# Properties predicted by machine learning for real and hypothetical materials

| formula | space group | functional | 450 nm reflectance [%] |
|---|---|---|---|
| tetragonal La2Pd4CuSc3 | P-4m2, tetragonal | ML-r2SCAN meta-GGA | 40.3 |